Surrogate-model predictions

Formula & Method & Remark & Work of separation [J/m²] \\
\hline
Cmcm Zr3AlN(010) on R-3m CuInO2(01-12) & ML-r²SCAN+rVV10 & this method failed a lab check: work of separation & 3.94 \\
Pt3Sn(111) on B-ended Ta2B(001) (CuAl2 structure) & ML-r²SCAN+rVV10 & this method has passed no lab check, and failed one on pairs that react & 3.64 \\
AgMg(110)/rock salt-type LiCl(001) interface & ML-r²SCAN+rVV10 & this method failed a lab check: a work of adhesion's change between two substrates & 0.29 \\
P6/mmm NbAu2(10-11) on P-421c Pd4Se(001) & ML-r²SCAN+rVV10 & - & 3.45 \\
K$_{2}$MgH$_{4}$(001)/BaSrTi$_{2}$O$_{6}$(110) [perovskite (100)] junction & ML-r²SCAN+rVV10 & - & 1.71 \\
P21/c NdSe2(100) on P-1 HfZrO4(101) [baddeleyite (-101)] & ML-r²SCAN+rVV10 & - & 1.06 \\
CoSi$_{2}$(111)/Ca$_{3}$GeO(011) junction & ML-r²SCAN+rVV10 & this method failed a lab check: work of separation & 2.52 \\
P42/mnm IrO2(100) on I-42m Cu2HgGeS4(110) & ML-r²SCAN+rVV10 & this method failed a lab check: work of separation & 1.46 \\